Surrogate-model predictions

compound; functional; work of separation [J/m²]
Pmmn TaNi3 (010) on an Im-3m Fe (100) substrate; ML-estimated r2SCAN+rVV10; 4.56